tetragonal Sr4MnIn [#131] was studied in ML-r²SCAN, where its plasma frequency equals 1.84 eV.
Within ML-r²SCAN+U, orthorhombic GdNiS3 [#62] is found to have a plasma frequency of 1.44 eV.